Machine-learning estimates, not calculations

Formula; Space group; Case; Functional; Remark; Result
C; Fd-3m; Mn-F pair (Mn_i–F_i); estimated HSE06; -; binding energy of the complex (neutral pair from neutral constituents, positive if bound) 6.02 eV
monoclinic ZrO2; -; Au hopping between interstitial positions, charge state +2; ML-predicted r²SCAN; -; migration barrier 3.16 eV
wurtzite AlN; -; Ta-As pair (Ta_Al–As_N); surrogate HSE06; -; binding energy of the complex (neutral pair from neutral constituents, positive if bound) 0.77 eV
4H-SiC; -; F-Cl pair (F_C–Cl_C); estimated HSE06; -; binding energy of the complex (neutral pair from neutral constituents, positive if bound) 1.91 eV
polar orthorhombic HfO2; Pca2_1; N-Cu pair (N_i–Cu_i); ML-estimated HSE06; shallow levels aren't counted; (4+/3+) thermodynamic transition level above the valence band edge 1.51 eV
hafnium zirconium oxide (HfZrO4); Pc; Zn-La pair (Zn_Hf–La_Zr), an ordered alloy; ML-predicted HSE06; shallow levels aren't counted; (1-/3-) thermodynamic transition level above the valence band edge 1.61 eV
hexagonal La2O3; P-3m1; C on O's site next to Mg on La's site; ML-estimated HSE06; shallow levels aren't counted; (3+/1+) thermodynamic transition level above the valence band edge 3.19 eV
α-quartz GeO2; P3121; Zn on Ge's site next to a vacancy of Ge; ML-predicted HSE06; -; binding energy of the complex (Zn_Ge^1+ + V_Ge^0 -> (Zn_Ge–V_Ge)^1+, positive if bound) 2.56 eV
theta-Al2O3; -; Sr-Ga pair (Sr_Al–Ga_O); ML-estimated HSE06; shallow levels aren't counted; (4+/2+) thermodynamic transition level above the valence band edge 1.82 eV
beta-Ga2O3; -; Y-S pair (Y_Ga–S_O); estimated HSE06; shallow levels aren't counted; (4+/2+) thermodynamic transition level above the valence band edge 1.23 eV
zinc-blende CdTe; -; diffusion of the F_Te-V_Te complex, charge state +3; estimated r²SCAN; -; migration barrier 1.15 eV
zinc-blende AlAs; -; N-Re pair (N_i–Re_Al); ML-estimated HSE06; -; binding energy of the complex (Re_Al^0 + N_i^1- -> (Re_Al–N_i)^1-, positive if bound) 0.66 eV
wurtzite GaN; -; Co-Se pair (Co_i–Se_N); estimated HSE06; -; binding energy of the complex (EF at the VBM, positive if bound) -1.22 eV
indium gallium zinc oxide (InGaZnO4); P2/m; Nb-Al pair (Nb_Zn–Al_Zn), an ordered alloy; ML-HSE06; -; binding energy of the complex (Al_Zn^1+ + Nb_Zn^2+ -> (Al_Zn–Nb_Zn)^3+, positive if bound) -0.56 eV
CuAu-I ordered InGaAs2; -; Y-Mo pair (Y_Ga–Mo_In), an ordered alloy; ML-HSE06; -; binding energy of the complex (EF at the VBM, positive if bound) 0.1 eV
diamond cubic Si; Fd-3m; Na-H pair (Na_i–H_i); estimated HSE06; -; binding energy of the complex (EF at the CBM, positive if bound) 1 eV